| Crystal | Symmetry | System | Theory | Remark | Result |
|---|---|---|---|---|---|
| ruthenium | #194 | dilute Pd solute | ML-r2SCAN | - | enthalpy of solution from the pure element 0.72 eV |
| amorphous Ge17P16Te62S5 | - | - | ML-r²SCAN+rVV10 | a learned potential made the glass | elastic modulus 20.9 GPa |